ML-HSE06+SOC gives the In0.4375Al0.125Ga0.4375As/InGaAs (In content 68.75%) heterojunction, strained to GaAs (001) (remark: this method failed a lab check) a CBO (second layer relative to the first layer) of -0.31 eV.

ML-r²SCAN gives CaMg2Mn2 (I4/mmm) a plasma frequency ωp of 3.50 eV.

ML-r²SCAN gives F8 Pb2 Sn1 (C2/m, no. 12) (evaluated at temperature T = 300 K) a lattice thermal conductivity κ_pure of isotopically pure material of 0.94 W/(m·K).

ML-r²SCAN gives Mn4Nb2FeO12 (F222) a shear modulus G of 59 GPa.

ML-r2SCAN+rVV10 gives the (001) surface of LaOI (Pmmn) a specific surface energy of 0.10 J m⁻².

ML-r²SCAN gives ZrW2 on InGaAs2(110) an interfacial energy of 0.29 J m⁻².

ML-r2SCAN+rVV10 predicts that non-crystalline (Al2O3)0.54(La2O3)0.46 (remark: a learned potential made the glass) has a modulus of elasticity in tension of 96 GPa.

ML-r²SCAN gives Nb2 Ni1 W1 (Fm-3m, no. 225) a shear modulus G of 68 GPa.

ML-r2SCAN+rVV10 predicts that bilayer SnBi2S4 (remark: this method failed a lab check) has an interfacial work of separation of 0.280 J m⁻².

ML-r²SCAN predicts that Fe1 Ge2 Ni4 Si1 Te7 (P4/mmm, no. 123) has a plasma frequency ωp of 2.30 eV.

ML-r2SCAN+rVV10 gives the WSSe monolayer (Se side down)/aluminum(100) interface an unrelaxed interfacial cleavage energy of 0.37 J m⁻².

ML-r²SCAN predicts that As1 Te2 Zn3 (011) (Cmc2_1, no. 36) has a work function of 5.41 eV.